# Estimates from a network trained on simulations for real and hypothetical materials (not first-principles results)

Within ML-r2SCAN with HSE06's shift, Fe₂₀As₃₆Se₄₄ glass (remark: a learned potential made the glass; this method failed a lab check) is found to have an estimated band gap energy by the Tauc method of 1.50 eV. Within ML-r2SCAN with HSE06's shift, 36.2Al₂O₃-46.2TiO₂-17.7La₂O₃ glass (mol%) (remark: a learned potential made the glass; this method failed a lab check) is found to have an estimated band gap energy by the Tauc method of 4.54 eV. Within ML-r2SCAN with HSE06's shift, amorphous Ge50Se45Te5 (remark: a learned potential made the glass; this method failed a lab check) is found to have an estimated band gap energy by the Tauc method of 0.77 eV. Within ML-r2SCAN with HSE06's shift, 26.1Ta₂O₅-18.8Nb₂O₅-31.9TeO₂-23.2TiO₂ glass (mol%) (remark: a learned potential made the glass; this method failed a lab check) is found to have an estimated band gap energy by the Tauc method of 4.02 eV. La₅₆Hf₁₃Te₂₄S₇ glass was studied in ML-r2SCAN with HSE06's shift (remark: a learned potential made the glass; this method failed a lab check), where its estimated band gap energy by the Tauc method equals 2.38 eV. Within ML-r2SCAN with HSE06's shift, amorphous Zr60La32Al8 oxynitride with 43% N (remark: a learned potential made the glass; this method failed a lab check) is found to have an estimated band gap energy by the Tauc method of 3.19 eV. amorphous Bi45Al28Nb27 oxide was studied in ML-r2SCAN with HSE06's shift (remark: a learned potential made the glass; this method failed a lab check), where its estimated band gap energy by the Tauc method equals 3.80 eV. Within ML-r2SCAN with HSE06's shift, Si₀.₆₁Ca₀.₃₉O₀.₈₅₆N₀.₅₀₃ glass (remark: a learned potential made the glass; this method failed a lab check) is found to have an estimated band gap energy by the Tauc method of 5.16 eV. Within ML-r2SCAN with HSE06's shift, Y₀.₉₅Si₀.₀₅O₀.₆₁N₀.₆₁ glass (remark: a learned potential made the glass; this method failed a lab check) is found to have an estimated band gap energy by the Tauc method of 2.99 eV. Within ML-r2SCAN with HSE06's shift, Sb₄₄Si₂₆S₃₀ glass (remark: a learned potential made the glass; this method failed a lab check) is found to have an estimated band gap energy by the Tauc method of 0.61 eV. amorphous Hf61La14Ta13Si12 oxide was studied in ML-r2SCAN with HSE06's shift (remark: a learned potential made the glass; this method failed a lab check), where its estimated band gap energy by the Tauc method equals 5.24 eV. amorphous Ta61Y20Si19 oxide was studied in ML-r2SCAN with HSE06's shift (remark: a learned potential made the glass; this method failed a lab check), where its estimated band gap energy by the Tauc method equals 4.91 eV. 51TiO₂-49CaO glass (mol%) was studied in ML-r2SCAN with HSE06's shift (remark: a learned potential made the glass; this method failed a lab check), where its estimated band gap energy by the Tauc method equals 4.57 eV. As₁₉Ge₁₇Te₆₄ glass was studied in ML-r2SCAN with HSE06's shift (remark: a learned potential made the glass; this method failed a lab check), where its estimated band gap energy by the Tauc method equals 0.65 eV. 88Ta₂O₅-12Nb₂O₅ glass (mol%) was studied in ML-r2SCAN with HSE06's shift (remark: a learned potential made the glass; this method failed a lab check), where its estimated band gap energy by the Tauc method equals 4.51 eV. Within ML-r2SCAN with HSE06's shift, amorphous Si54Ca28Pt18 oxynitride with 5% N (remark: a learned potential made the glass; this method failed a lab check) is found to have an estimated band gap energy by the Tauc method of 4.52 eV. Y₂₈In₂₁Se₅₁ glass was studied in ML-r2SCAN with HSE06's shift (remark: a learned potential made the glass; this method failed a lab check), where its estimated band gap energy by the Tauc method equals 1.84 eV. Al₀.₃₉Y₀.₃₄Si₀.₂₇O₀.₉₇₇N₀.₄₃₉ glass was studied in ML-r2SCAN with HSE06's shift (remark: a learned potential made the glass; this method failed a lab check), where its estimated band gap energy by the Tauc method equals 4.59 eV. amorphous Cu87La13 oxide was studied in ML-r2SCAN with HSE06's shift (remark: a learned potential made the glass; this method failed a lab check), where its estimated band gap energy by the Tauc method equals 3.35 eV. amorphous Ni70B22Al8 oxynitride with 16% N was studied in ML-r2SCAN with HSE06's shift (remark: a learned potential made the glass; this method failed a lab check), where its estimated band gap energy by the Tauc method equals 3.85 eV. Within ML-r2SCAN with HSE06's shift, Ge₃₅Sb₂₄Te₄₁ glass (remark: a learned potential made the glass; this method failed a lab check) is found to have an estimated band gap energy by the Tauc method of 0.35 eV. Within ML-r2SCAN with HSE06's shift, amorphous Ge44S47Te9 (remark: a learned potential made the glass; this method failed a lab check) is found to have an estimated band gap energy by the Tauc method of 1.11 eV. amorphous Hf56Y44 oxynitride with 50% N was studied in ML-r2SCAN with HSE06's shift (remark: a learned potential made the glass; this method failed a lab check), where its estimated band gap energy by the Tauc method equals 3.22 eV. Within ML-r2SCAN with HSE06's shift, amorphous Ti86Nb9Al5 oxide (remark: a learned potential made the glass; this method failed a lab check) is found to have an estimated band gap energy by the Tauc method of 4.01 eV.